Surrogate-model predictions

Pb(001)/KMgF3(110) stack by ML-estimated r2SCAN+rVV10 (remark: this method failed a lab check: a work of adhesion's change between two substrates) => work of separation 0.31 J/m²
tetragonal CrO2(100) deposited on tetragonal PdS(001) by ML-estimated r2SCAN+rVV10 (remark: this method failed a lab check: work of separation) => work of separation 0.91 J/m²
orthorhombic PdGe(011) deposited on orthorhombic BaZnF4(110) by ML-estimated r2SCAN+rVV10 (remark: this method failed a lab check: work of separation) => work of separation 0.63 J/m²
R-3m RbLuSe2(11-20) on Imm2 SrSi6N8(010) by ML-estimated r2SCAN+rVV10 => work of separation 0.8 J/m²
cubic ScSe(100) deposited on cubic LuNiSb(100) by ML-estimated r2SCAN+rVV10 (remark: this method failed a lab check: work of separation) => work of separation 1.25 J/m²
NaCl-type ThGe(100) deposited on cubic RuAl(100) by ML-estimated r2SCAN+rVV10 => work of separation 5.32 J/m²
P63/mmc C(0001) on Pm-3m BaZrO3(100) by ML-estimated r2SCAN+rVV10 (remark: this method failed a lab check: work of separation) => work of separation 0.53 J/m²
Zr(0001)/MgO(001) stack by ML-estimated r2SCAN+rVV10 (remark: this method failed a lab check: a work of adhesion's change between two substrates) => work of separation 1.31 J/m²
cubic DyH2(111) deposited on cubic PbTe(100) by ML-estimated r2SCAN+rVV10 (remark: this method failed a lab check: work of separation) => work of separation 0.94 J/m²
cubic SrF2(110) deposited on chalcopyrite CuAlTe2(110) by ML-estimated r2SCAN+rVV10 => work of separation 0.79 J/m²
β-W(100) deposited on tetragonal W5Si3(100) by ML-estimated r2SCAN+rVV10 => work of separation 4.34 J/m²
FeB-type ZrGe(001) deposited on bcc V(110) by ML-estimated r2SCAN+rVV10 => work of separation 3.53 J/m²
tetragonal FePd(101) deposited on cubic NdSe(100) by ML-estimated r2SCAN+rVV10 => work of separation 2.01 J/m²
tetragonal TaMoN(001) deposited on rhombohedral RbPrSe2(0001) by ML-estimated r2SCAN+rVV10 (remark: this method failed a lab check: work of separation) => work of separation 0.33 J/m²
tetragonal ZrO2(001) deposited on cubic MgAl2O4(100) by ML-estimated r2SCAN+rVV10 => work of separation 3.08 J/m²
P21/m ZrTe3(001) on P63/mmc V2AlC(0001) by ML-estimated r2SCAN+rVV10 => work of separation 2.14 J/m²
fcc Co(100) deposited on rhombohedral LiTaO3(11-20) by ML-estimated r2SCAN+rVV10 (remark: this method failed a lab check: work of separation) => work of separation 1.64 J/m²
tetragonal WB(001) deposited on SiO2(100) (I-42d) by ML-estimated r2SCAN+rVV10 (remark: this method failed a lab check: work of separation) => work of separation 1.93 J/m²
Im-3m W(100) on Pnma BaCl2(100) by ML-estimated r2SCAN+rVV10 (remark: this method failed a lab check: work of separation) => work of separation 0.97 J/m²
hexagonal Pt2Ge(10-10) deposited on cubic FeNi3(100) by ML-estimated r2SCAN+rVV10 => work of separation 4.36 J/m²
Chevrel-phase Mo3Te4(01-12) deposited on rhombohedral PdCoO2(0001) by ML-estimated r2SCAN+rVV10 => work of separation 1.9 J/m²
fcc Au(110) deposited on cubic AlAs(100) by ML-estimated r2SCAN+rVV10 (remark: this method failed a lab check: work of separation) => work of separation 1.96 J/m²
Fd-3m LaRu2(111) on C2/m NbSb2(10-1) by ML-estimated r2SCAN+rVV10 => work of separation 2.24 J/m²
R-3m LaSb5O12(10-14) on P2/c ScNbO4(110) by ML-estimated r2SCAN+rVV10 => work of separation 0.86 J/m²